ML-r2SCAN with HSE06's shift predicts that a-Si29.4B6.6Al2.7O38.6N22.7 (remark: a learned potential made the glass; this method failed a lab check) has a n (λ = 633 nm) of 1.672.
ML-r2SCAN with HSE06's shift predicts that a-Ga33.1Ba4.4Si2.8O59.7 (remark: a learned potential made the glass; this method failed a lab check) has a n (λ = 633 nm) of 1.824.
ML-r2SCAN with HSE06's shift gives a-Hf18Ti8.7Al5.2La2.8O65.3 (remark: a learned potential made the glass; this method failed a lab check) a n (λ = 633 nm) of 2.108.
ML-r2SCAN with HSE06's shift predicts that amorphous Sn30Zn29Al21P20 oxide (remark: a learned potential made the glass; this method failed a lab check) has a n (λ = 633 nm) of 1.820.
ML-r2SCAN with HSE06's shift gives amorphous Ti69Ta18Ga6Zr7 oxide (remark: a learned potential made the glass; this method failed a lab check) a n (λ = 633 nm) of 2.320.
ML-r2SCAN with HSE06's shift predicts that amorphous Si65Lu35 oxynitride with 48% N (remark: a learned potential made the glass; this method failed a lab check) has a n (λ = 633 nm) of 1.939.
ML-r2SCAN with HSE06's shift predicts that amorphous Si49Al40B11 oxynitride with 66% N (remark: a learned potential made the glass; this method failed a lab check) has a n (λ = 633 nm) of 1.895.
ML-r2SCAN with HSE06's shift gives a-Ge15.8Y15.8Zr4.3O64 (remark: a learned potential made the glass; this method failed a lab check) a n (λ = 633 nm) of 1.922.
ML-r2SCAN with HSE06's shift predicts that a-Y17Zr14.1Hf5.1O63.8 (remark: a learned potential made the glass; this method failed a lab check) has a n (λ = 633 nm) of 2.078.
ML-r2SCAN with HSE06's shift predicts that a-Al27.7Zr7.2Ti3O62 (remark: a learned potential made the glass; this method failed a lab check) has a n (λ = 633 nm) of 1.857.
ML-r2SCAN with HSE06's shift gives amorphous scandium-carbon-nitrogen (70 at.% Sc, 14 at.% C and 16 at.% N, 2.314 g/cm3) (remark: a learned potential made the glass; this method failed a lab check) a n (λ = 633 nm) of 2.530.
ML-r2SCAN with HSE06's shift predicts that a-Ta10.9Sn8.9W8.9O71.4 (remark: a learned potential made the glass; this method failed a lab check) has a n (λ = 633 nm) of 1.988.